Estimates, from a fitted model

For each compound: ML-estimated elastic modulus E [GPa]; ML-estimated heat of formation [eV/at.]; ML-estimated bulk modulus K [GPa]
KGe5N8H6 is 81 -0.27 50
TiMnSn is 139 -0.33 100
Hf0.59Ta0.41C0.94 is 497 -1.02 280
GeC is 368 0.12 200
V2Si (Pbcn, no. 60) is 267 -0.55 190
F4LiNd is 88 -4.04 78
W8Ga41 is 138 -0.06 90
BaSrAgN is 46.4 -0.45 39